| Formula | Symmetry | System | Functional | Remark | Result |
|---|---|---|---|---|---|
| SiSeS | P21/c | Al on Si's site, in the growth that favours it most | ML-r2SCAN+rVV10 with HSE06 band edges | further charges may be stable | defect formation energy E^f for a mid-gap Fermi level 0.25 eV |
| DySbTe₃(011̄8) surface | R3m, rhombohedral | from the bulk band edges | ML-hybrid DFT (HSE06) | 4f levels left out | E_vac − E_VBM 5.00 eV |
| junction between AlₓGa₁₋ₓAs (x = 0.125) and GaAs, coherently strained to (001)-oriented Zn₀.₄₃₇₅Cd₀.₅₆₂₅Se | - | - | ML-HSE06 + spin-orbit coupling | this method failed a lab check | CBM of GaAs relative to Al₀.₁₂₅Ga₀.₈₇₅As -0.08 eV |
| non-crystalline HfO₂-TeO₂-Lu₂O₃ (molar ratio 77.7:16:6.4) | - | - | ML-DFT (r2SCAN) | a learned potential made the glass | static dielectric constant 18.0 |
| BaO (001)/Re (0001) interface | - | - | ML-r2SCAN+rVV10 | this method failed a lab check | reversible work per unit area to separate the interface into two free surfaces 1.03 J m-2 |
| ammonium copper trifluoride (NH₄CuF₃) | Fdd2, orthorhombic | - | ML-hybrid DFT (HSE06) | - | high-frequency dielectric constant ε∞ 2.37 |
| YAgCd₂F₈ | I4/mmm, tetragonal | - | ML-DFT (r2SCAN) | - | shear elastic modulus 28.8 GPa |
| Ba₂AsO₃N | Pnma, orthorhombic | - | ML-DFT (r2SCAN) | - | high-frequency dielectric constant ε∞ 3.75 |
| two-layer Mg₂Al₂Se₅ | - | - | ML-r2SCAN+rVV10 | this method failed a lab check | energy per unit area required to separate the layers 0.239 J m-2 |
| non-crystalline Hf₀.₇₈Si₀.₁₆Zr₀.₀₆O₁.₈₃N₀.₁₂ | - | - | ML-r2SCAN+rVV10 | a learned potential made the glass | Young's modulus 139 GPa |
| InMgB5O10 | P21/c | - | ML-DFT (r2SCAN) | - | shear elastic modulus 86 GPa |
| MoAsO₂F₂ | Fmm2, orthorhombic | - | ML-r2SCAN+U | - | conduction-band effective mass 1.15 m_0 |